Estimates, from a fitted model

# ML-estimated band gap [eV]; ML-estimated highest Γ-point phonon frequency [cm⁻¹]; ML-estimated average atomic volume [Å³]; ML-estimated static dielectric constant ε(0)
CuInSe1.94S0.06 = 1.0 255 24.2 12.2
GaN0.88As0.12 = 2.3 671 12.50 10.8
Cd0.97Ga0.03O (space group Fm-3m) = 2.6 329 12.98 18.7
MgMo3Ni2Se9 = 0.53 357 19.52 16.9
NbNdO6Sr2 = 3.9 755 14.60 30.7
orthorhombic Ba3Er2O16P4 (space group Pbcn, orthorhombic) = 6.8 1130 14.10 9.9
O7SrTa2Tl2 = 3.0 787 15.10 61
CuC14H15S2N11 = 2.5 3469 10.86 4.10